Surrogate-model predictions

Task: estimate the estimated r2SCAN+rVV10 result for Im-3m W(111) on F-43m GaAs(111)B (remark: this method failed a lab check: work of separation).
Answer: interfacial work of separation 3.25 J m⁻²

Task: estimate the estimated r2SCAN+rVV10 result for PdHg(110) (P4/mmm) grown on YCuS2(001) (Pnma) (remark: this method failed a lab check: work of separation).
Answer: interfacial work of separation 0.82 J m⁻²

Q: What does estimated r2SCAN+rVV10 give for Pm-3m LiTl(111) on Pa-3 PdAs2(111)?
A: The interfacial work of separation is 1.91 J m⁻².

Task: estimate the estimated r2SCAN+rVV10 result for P-3m1 TiS2(0001) on P-3m1 ThCu2P2(0001).
Answer: interfacial work of separation 0.77 J m⁻²

Task: estimate the estimated r2SCAN+rVV10 result for Nb2GaC(0001) (P63/mmc) grown on V3S(110) (I-42m).
Answer: interfacial work of separation 4.03 J m⁻²

Q: What does estimated r2SCAN+rVV10 give for BAs(110) (F-43m) grown on RbTmS2(10-14) (R-3m)?
A: The interfacial work of separation is 0.51 J m⁻².

Task: estimate the estimated r2SCAN+rVV10 result for Fm-3m Na2Se(110) on P-3m1 SnS2(0001).
Answer: interfacial work of separation 0.29 J m⁻²

Q: What does estimated r2SCAN+rVV10 give for P4/nmm ZrS(001) on Fm-3m PrN(100) (remark: this method failed a lab check: work of separation)?
A: The interfacial work of separation is 1.5 J m⁻².

Q: What does estimated r2SCAN+rVV10 give for PrCd(100) (Pm-3m) grown on BaB2Se6(001) (Cmce) (remark: this method failed a lab check: work of separation)?
A: The interfacial work of separation is 2.84 J m⁻².

Q: What does estimated r2SCAN+rVV10 give for SmSI(0001) (R-3m) grown on Rb2O(111) (Fm-3m)?
A: The interfacial work of separation is 0.45 J m⁻².

Task: estimate the estimated r2SCAN+rVV10 result for Co(0001) on Nb-ended Nb2AlC(0001) (211 MAX structure) (remark: this method has passed no lab check, and failed one on pairs that react).
Answer: interfacial work of separation 5.21 J m⁻²

Q: What does estimated r2SCAN+rVV10 give for CuGaSe2(110) (I-42d) grown on Na2S(110) (Fm-3m)?
A: The interfacial work of separation is 0.57 J m⁻².

Task: estimate the estimated r2SCAN+rVV10 result for Nb3Pt(111) (Pm-3n) grown on ZrO2(111) (Fm-3m) (remark: this method failed a lab check: work of separation).
Answer: interfacial work of separation 2.15 J m⁻²

Q: What does estimated r2SCAN+rVV10 give for NiSb2(101) (Pnnm) grown on CuRhO2(10-14) (R-3m) (remark: this method failed a lab check: work of separation)?
A: The interfacial work of separation is 1.63 J m⁻².

Task: estimate the estimated r2SCAN+rVV10 result for NbAs2(20-1) (C2/m) grown on AuBr(001) (P42/ncm) (remark: this method failed a lab check: work of separation).
Answer: interfacial work of separation 0.3 J m⁻²

Task: estimate the estimated r2SCAN+rVV10 result for MoSi2(110) (I4/mmm) grown on TiAl3(001) (I4/mmm).
Answer: interfacial work of separation 3.89 J m⁻²

Task: estimate the estimated r2SCAN+rVV10 result for TiAl(101) deposited on YPO4(100) (remark: this method failed a lab check: a work of adhesion's change between two substrates).
Answer: interfacial work of separation 0.98 J m⁻²

Task: estimate the estimated r2SCAN+rVV10 result for NdMg2(110) (Fd-3m) grown on RbSmSe2(10-14) (R-3m) (remark: this method failed a lab check: work of separation).
Answer: interfacial work of separation 0.97 J m⁻²

Task: estimate the estimated r2SCAN+rVV10 result for Fe(110) (Im-3m) grown on Bi2OS2(001) (P4/nmm) (remark: this method failed a lab check: work of separation).
Answer: interfacial work of separation 2.23 J m⁻²

Task: estimate the estimated r2SCAN+rVV10 result for I-42m Ag2BaGeS4(100) on P21/c HfO2(10-1).
Answer: interfacial work of separation 0.54 J m⁻²

Q: What does estimated r2SCAN+rVV10 give for Re(0001) (P63/mmc) grown on Pd3S(111) (Cmcm)?
A: The interfacial work of separation is 3.63 J m⁻².

Q: What does estimated r2SCAN+rVV10 give for Mo(100) (Im-3m) grown on KrF2(112) (I4/mmm) (remark: this method failed a lab check: work of separation)?
A: The interfacial work of separation is 5.62 J m⁻².

Task: estimate the estimated r2SCAN+rVV10 result for Fm-3m Pb(111) on Fd-3m C(111) (remark: this method failed a lab check: work of separation).
Answer: interfacial work of separation 2.43 J m⁻²

Q: What does estimated r2SCAN+rVV10 give for BaAg5(10-10) (P6/mmm) grown on RbTmS2(10-14) (R-3m) (remark: this method failed a lab check: work of separation)?
A: The interfacial work of separation is 1.01 J m⁻².

Task: estimate the estimated r2SCAN+rVV10 result for HgIn(01-12) (R-3m) grown on Cd2GeAs4(001) (Pnma) (remark: this method failed a lab check: work of separation).
Answer: interfacial work of separation 0.72 J m⁻²

Task: estimate the estimated r2SCAN+rVV10 result for Pt(100) (Fm-3m) grown on Ta2Ni(110) (I4/mcm).
Answer: interfacial work of separation 6.22 J m⁻²

Task: estimate the estimated r2SCAN+rVV10 result for MnIr(112) (P4/mmm) grown on La(0001) (P63/mmc).
Answer: interfacial work of separation 3.36 J m⁻²

Q: What does estimated r2SCAN+rVV10 give for I4/mmm Pt2Si(101) on Fm-3m K2O(110) (remark: this method failed a lab check: work of separation)?
A: The interfacial work of separation is 1.26 J m⁻².

Q: What does estimated r2SCAN+rVV10 give for Sn(101) (I41/amd) grown on GaSb(110) (F-43m) (remark: this method failed a lab check: work of separation)?
A: The interfacial work of separation is 0.78 J m⁻².

Task: estimate the estimated r2SCAN+rVV10 result for CoGe(100) (C2/m) grown on PdSe(100) (P42/mbc) (remark: this method failed a lab check: work of separation).
Answer: interfacial work of separation 1.9 J m⁻²

Q: What does estimated r2SCAN+rVV10 give for I-42d ZnSnP2(100) on Fm-3m AgCl(100)?
A: The interfacial work of separation is 0.74 J m⁻².

Task: estimate the estimated r2SCAN+rVV10 result for CaCd2P2(0001) (P-3m1) grown on ZrO2(111) (Fm-3m).
Answer: interfacial work of separation 0.65 J m⁻²